Estimates for ideal, clean interfaces

According to surrogate r2SCAN+rVV10, P-3m1 Ta2C(01-11) deposited on I4/mmm Gd2BiO2(001) has a work of interfacial separation of 2.7 J m⁻².

At the surrogate r2SCAN+rVV10 level, P4/mbm Ta3B2(111) on P42/mnm GeO2(101) (remark: this method failed a lab check: work of separation) shows a work of interfacial separation of 4.3 J m⁻².

At the surrogate r2SCAN+rVV10 level, Cmcm BaZnOS(011) deposited on R-3m Sr2NI(0001) shows a work of interfacial separation of 0.6 J m⁻².

According to surrogate r2SCAN+rVV10, Pm-3m MgAu(111) on P63/mmc Tc(10-10) has a work of interfacial separation of 2.9 J m⁻².

According to surrogate r2SCAN+rVV10, Cmc2_1 MoP2(010) deposited on Pmmm KAuO2(011) (remark: this method failed a lab check: work of separation) has a work of interfacial separation of 0.6 J m⁻².

At the surrogate r2SCAN+rVV10 level, P-6m2 NbN(10-11) deposited on R-3 CaPdF6(11-20) (remark: this method failed a lab check: work of separation) shows a work of interfacial separation of 4.6 J m⁻².

According to surrogate r2SCAN+rVV10, C2/m NbTe2(10-1) on Pnma Co2Si(100) has a work of interfacial separation of 2.3 J m⁻².

According to surrogate r2SCAN+rVV10, Pt3Sn(111) on top of LaInO3(010) (orthorhombic perovskite type) (remark: this method failed a lab check: a work of adhesion's change between two substrates) has a work of separation (WoS) of 1.9 J m⁻².

At the surrogate r2SCAN+rVV10 level, Cmcm TaB(111) deposited on P6_3mc ZnS(10-10) [4H polytype] (remark: this method failed a lab check: work of separation) shows a work of interfacial separation of 1.5 J m⁻².